ML estimates for possibly hypothetical materials (not simulated directly):

| Crystal | Symmetry | Case | Functional | Remark | Transition level below conduction band (+1/0) [eV] |
|---|---|---|---|---|---|
| tetragonal CaHgTe2 | #122 | Te_Hg | ML-hybrid DFT (HSE06) | further charges may be stable | 1.2 |
| perovskite LaRhO3 | - | F_O | ML-r2SCAN with HSE06 band edges | further charges may be stable | 0.6 |
| monoclinic CaGa2P2 | #10 | Mn_Ca | ML-r2SCAN+rVV10 with HSE06 band edges | further charges may be stable | 1.2 |
| tetragonal AgHg2GaS4 | #121 | Si_Ga | ML-hybrid DFT (HSE06) | further charges may be stable | 0.0 |
| monoclinic SrO2 | #15 | Cl_O | ML-r2SCAN with HSE06 band edges | further charges may be stable | 3.7 |
| monoclinic TlPbTiTaS6 | #11 | Co_Pb | ML-hybrid DFT (HSE06) | further charges may be stable | 0.9 |
| orthorhombic Zn3CaS4 | #31 | Cl_S | ML-r2SCAN with HSE06 band edges | further charges may be stable | 0.2 |
| orthorhombic Sc2Mo3O12 | - | Y_Sc | ML-hybrid DFT (HSE06) | further charges may be stable | 4.3 |
| orthorhombic Ca3Y2Sb4 | #33 | V_Y | ML-r2SCAN with HSE06 band edges | further charges may be stable | 0.5 |
| orthorhombic Zn2TaN3 | #36 | W_Ta | ML-DD-RSH-CAM | further charges may be stable | 0.9 |
| AgCuZnSnTe4 | I-4 | Sb on Sn's site | ML-r2SCAN+rVV10 with HSE06 band edges | further charges may be stable | 0.2 |
| tetragonal LiCuO | #139 | Cu_i | ML-hybrid DFT (HSE06) | further charges may be stable | 1.2 |
| tetragonal Ca2ZnN2 | #139 | N_i | ML-r2SCAN with HSE06 band edges | further charges may be stable | 1.1 |
| hexagonal GaAs | #186 | Ga_As | ML-r2SCAN+rVV10 with HSE06 band edges | further charges may be stable | 1.3 |
| YVO4 | I41/a | interstitial H | ML-DD-RSH-CAM | further charges may be stable | 1.9 |
| LiIn2PSe2 | I-4m2 | F on Se's site | ML-r2SCAN+rVV10 with HSE06 band edges | further charges may be stable | 0.4 |
| trigonal Rb3Pa2PuO9 | #164 | O_i | ML-hybrid DFT (HSE06) | further charges may be stable | 2.5 |
| hexagonal CdSe | #186 | Se_Cd | ML-hybrid DFT (HSE06) | further charges may be stable | 1.1 |
| cubic NaPrTe2 | #227 | F_Te | ML-hybrid DFT (HSE06) | further charges may be stable; 4f levels left out | 0.0 |
| monoclinic Zn2Sn2As3P | #5 | Al_Zn | ML-r2SCAN+rVV10 with HSE06 band edges | further charges may be stable | 0.0 |
| cubic BGa3As4 | #215 | As_B | ML-hybrid DFT (HSE06) | further charges may be stable | 0.7 |
| chalcopyrite GaAlP2 | - | Si_Al | ML-r2SCAN with HSE06 band edges | further charges may be stable | 0.1 |
| rhombohedral CaMgAsI | #166 | In_Mg | ML-hybrid DFT (HSE06) | further charges may be stable | 0.6 |
| Zn2SnSiAs4 | I-4 | As vacancy | ML-hybrid DFT (HSE06) | further charges may be stable | 0.8 |
| MgPo | R3m | Mn on Mg's site | ML-r2SCAN with HSE06 band edges | further charges may be stable | 2.1 |
| foordite (SnNb2O6) | - | In_Sn | ML-DD-RSH-CAM | further charges may be stable | 1.7 |
| triclinic C13H13ClN4O6 | #2 | O_i | ML-hybrid DFT (HSE06) | further charges may be stable | 2.6 |
| monoclinic TiTa2O7 | #15 | Ti_Ta | ML-hybrid DFT (HSE06) | further charges may be stable | 3.4 |
| cubic Y3Au3Sb4 | #220 | Ba_Au | ML-r2SCAN with HSE06 band edges | further charges may be stable | 0.1 |
| orthorhombic AlVO4 | #63 | Al_i | ML-r2SCAN with HSE06 band edges | further charges may be stable | 1.2 |
| tetragonal Sr2TiO4 | #139 | H_i | ML-hybrid DFT (HSE06) | further charges may be stable | 0.1 |
| Ca5MgTe6 | C2/m | I on Te's site | ML-hybrid DFT (HSE06) | further charges may be stable | 0.0 |